Estimated by a model fitted to DFT

## germanium, complex of Sn on the Ge site and interstitial Be
ML-HSE06 results
defect-pair binding energy for Sn_Ge(0) + Be_i(0) → Sn_Ge–Be_i(0): 0.16 eV

## sphalerite (ZnS), interstitial N beside a Fe atom at an interstitial site
surrogate HSE06 results
remark: shallow levels aren't counted
transition level below conduction band (+1/0): 1.68 eV

## rhombohedral LaAlO3, O_Al-Ta_La complex
ML-estimated HSE06 results
binding energy associated with O_Al(-1) + Ta_La(+1) → O_Al–Ta_La(0): 1.33 eV

## zinc-blende AlAs [F-43m], nitrogen substituting for arsenic paired with silicon replacing an aluminum atom
surrogate HSE06 results
complex binding energy, N_As(0) + Si_Al(+1) + 2 e⁻ → N_As–Si_Al(-1): 0.51 eV

## polar orthorhombic HfO2, 0 state of interstitially diffusing Cu
ML-HSE06 results
migration barrier: 1.21 eV

## GaN [P63mc], Zr migration by the interstitial mechanism, wurtzite, charge +2
ML-predicted r2SCAN results
migration energy: 1.77 eV

## BN [F-43m], La migration by the vacancy mechanism, zinc-blende, on B's site, paired with a vacancy of B, charge -3
ML-estimated r2SCAN results
migration enthalpy: 4.02 eV

## ZrO2 [P42/nmc], W(i)(+6), tetragonal
ML-estimated r2SCAN results
kinetic barrier to long-range diffusion: 2.65 eV

## wurtzite ZnO, nearest-neighbor pair of a Cu interstitial and In at a Zn site
ML-predicted HSE06 results
binding energy, neutral complex from neutral partners: -0.47 eV

## alpha-quartz GeO2 [P3121], C_O substitutional defect and an interstitial Cu atom on neighbouring sites
ML-estimated HSE06 results
remark: shallow levels aren't counted
thermodynamic charge transition level (+2/+1) from the valence band: 1.54 eV

## crystalline InGaZnO4, with Ga and Zn ordered in rows, nearest-neighbor pair of Sc replacing an In atom and F replacing an O atom
ML-HSE06 results
binding energy for all-neutral constituents: 0.13 eV

## A-La2O3, C on La's site next to interstitial Be
ML-estimated HSE06 results
energy released by the reaction C_La(-5) + Be_i(0) → C_La–Be_i(-5): 2.05 eV

## SiGe [F-43m], Ni migration by the interstitial mechanism, ordered zinc-blende, charge 0
ML-predicted HSE06 results
migration barrier: 0.55 eV

## diamond cubic Si, Sb on Si's site next to interstitial Fe
ML-HSE06 results
remark: shallow levels aren't counted
CBM-referenced depth of ε(+2/+1): 0.8 eV

## diamond (C), Ge_C substitution paired with a Ti_C substitution
surrogate HSE06 results
remark: shallow levels aren't counted
0/-1 charge-state transition energy above the VBM: 4.46 eV

## SiC, Mn interstitial, q = +2, 4H
ML-predicted r2SCAN results
energy barrier for diffusion (excluding formation): 2.85 eV